RuNi2Pt2 (Immm) was studied in ML-DFT-r2SCAN, where its shear modulus G equals 104 GPa.
Within ML-r2SCAN+rVV10, P2/c Lu2WO6(100) on F-43m AlSb(110) (remark: this method failed a lab check) is found to have an ideal work of separation (W$_{sep}$) of 1.11 J m-2.
Within ML-DFT-r2SCAN, the crystalline TiMoN$_{2}$/amorphous hafnium silicate interface (remark: a learned potential made the glass) is found to have an unrelaxed interfacial separation energy per unit area of 1.13 J m-2.
trichromium silicide on top of boron arsenide (110) was studied in ML-DFT-r2SCAN, where its interface energy E$_{int}$ equals 2.28 J m-2.
the amorphous Zn$_{2}$Sc$_{2}$O$_{5}$/gallium nitride heterojunction was studied in ML-r2SCAN with hybrid band edges (remark: a learned potential made the glass; this method failed a lab check), where its CBO (insulator relative to the semiconductor) equals 0.69 eV.
the Si$_{1-x}$Ge$_{x}$ (x = 0.96875)/Al$_{x}$Ga$_{1-x}$As (x = 0.25) heterojunction, coherently strained to (001)-oriented Ge was studied in ML-HSE06+SOC (remark: this method failed a lab check), where its VBO (first layer relative to the second layer) equals 0.69 eV.
Carbon incorporated on the arsenic sublattice in BeCdSn$_{2}$As$_{4}$ (beryllium cadmium tin arsenide) (I$\bar{4}$, #82) was studied in ML-r2SCAN+rVV10 with HSE06 band edges (remark: further charges may be stable), where its E(0/-) - E$_{VBM}$ equals 0.00 eV.
Within ML-DFT-r2SCAN, La$_{2}$ScAuO$_{6}$ (lanthanum scandium gold oxide) (P2$_{1}$/c, #14) (remark: without LO-TO splitting) is found to have a highest optical phonon frequency at Γ of 654 1/cm.
Sc$_{12}$Ge$_{4}$Ru$_{5}$C$_{17}$ (P$\bar{6}$2m, #189) was studied in ML-DFT-r2SCAN, where its incompressibility equals 184 GPa.
Na$_{2}$Mn(SeO$_{4}$)$_{2}$·2H$_{2}$O (P$\bar{1}$, #2) was studied in ML-r2SCAN+U and HSE06, where its static ε$_{r}$ equals 7.1.
Within ML-DFT-r2SCAN, ScHfNbO$_{6}$ (scandium hafnium niobium oxide) (P$\bar{3}$1c, #163) (temp. 300 K) is found to have a lattice thermal conductivity κ$_{l}$ in the absence of isotopic disorder of 5.5 W/m-K.
Within ML-DFT-r2SCAN, Sc$_{5}$Nb$_{2}$ZnS$_{9}$ (scandium niobium zinc sulfide) (Amm2, #38) is found to have a shear modulus G of 57 GPa.
NbSBr (P6$_{3}$mc, #186) was studied in ML-HSE06+D3, where its ΔH$_{f}$ equals -1.21 eV per atom.
CdFe4Ir2Pd3 (P3) was studied in ML-DFT-r2SCAN, where its estimated E$_{g}$ equals 0.00 eV.
monolayer InSe on PdTe2 was studied in ML-r2SCAN+rVV10, where its unrelaxed separation energy per unit area equals 0.28 J m-2.
Within ML-r2SCAN+rVV10, ML antimonene supported on platinum (111) is found to have an unrelaxed separation energy per unit area of 2.00 J m-2.
Within ML-r2SCAN+U+rVV10, RbCoBr$_{3}$ (rubidium cobalt bromide) (P4$_{2}$/mmc, #131) is found to have a shear modulus G of 9.8 GPa.
Within ML-r2SCAN+rVV10, ML germanium selenide supported on rhodium (100) is found to have an unrelaxed separation energy per unit area of 3.73 J m-2.
Within ML-DFT-r2SCAN, Mg4Zr5 (I4/mmm) is found to have a shear modulus G of 33.4 GPa.
Within ML-r2SCAN+rVV10, CsAgAl$_{2}$Cl$_{8}$ (cesium silver aluminum chloride) (P222, #16) is found to have a hole mass of 13.0 mₑ.
Within an ML model of a dielectric-dependent hybrid+SOC, NaTaO3/LaScO3 on SrZr0.5Hf0.5O3(001) (remark: this method failed a lab check) is found to have a CBO (second layer relative to the first layer) of 2.16 eV.
Within ML-r2SCAN on a learned potential's paths, migration of the zinc vacancy in Y$_{2}$Ta$_{4}$Zn$_{3}$C$_{3}$ (yttrium tantalum zinc carbide) (C2/c, #15) (path: the easiest) is found to have a migration barrier of 0.92 eV.
the potassium tantalate/strontium zirconate heterojunction, coherently strained to (001)-oriented SrZr$_{0.5}$Sn$_{0.5}$O$_{3}$ was studied in an ML model of a dielectric-dependent hybrid+SOC (remark: this method failed a lab check), where its VBO (first layer relative to the second layer) equals 0.49 eV.
The (001) face of Tm$_{2}$Hf$_{2}$O$_{7}$ (thulium hafnium oxide) (P2$_{1}$/c, #14) (from the bulk band edges) was studied in ML-DFT-r2SCAN (remark: 4f levels left out), where its E$_{vac}$ − E$_{VBM}$ equals 6.89 eV.
Within ML-r2SCAN+rVV10, rhombohedral NaScO$_{2}$ (0001) on rhombohedral yttrium oxyfluoride (0001), fit 3 (remark: this method failed a lab check) is found to have an ideal work of separation (W$_{sep}$) of 0.34 J m-2.
Se migration by the vacancy mechanism in Sr2TeSe5 (Cmm2) (charge: -2, path: the easiest) was studied in ML-r2SCAN+rVV10 on a learned potential's paths, where its migration barrier equals 0.58 eV.
Within ML-DFT-r2SCAN, the (40$\bar{1}$) face of La-Y-Co compound La$_{2}$Y$_{3}$Co$_{2}$ (C2/m, #12) is found to have a WF of 2.84 eV.
Pmmn TaNi3(010) on Fd-3m MgAl2O4(111) was studied in ML-r2SCAN+rVV10 with HSE06 band edges (remark: this method failed a lab check), where its E$_{c}$ − E$_{F}$ at the interface equals 2.66 eV.
the In$_{0.1875}$Ga$_{0.8125}$As$_{0.3125}$P$_{0.6875}$/gallium arsenide heterojunction, coherently strained to (001)-oriented GaAs was studied in ML-HSE06+SOC (remark: this method failed a lab check), where its CBO (second layer relative to the first layer) equals -0.20 eV.
the crystalline tungsten mononitride/amorphous hafnium silicate interface was studied in ML-DFT-r2SCAN (remark: a learned potential made the glass), where its unrelaxed interfacial separation energy per unit area equals 1.38 J m-2.
Within ML-r2SCAN with HSE06 band edges, PdGa$_{5}$ on top of β-Ga$_{2}$O$_{3}$ (001) (remark: this method failed a lab check) is found to have an E$_{c}$ − E$_{F}$ at the interface of 0.86 eV.
Within ML-DFT-r2SCAN, a dilute Cu dopant in Ti (Fm$\bar{3}$m, #225) is found to have a heat of solution with respect to the pure elemental solute of 0.23 eV.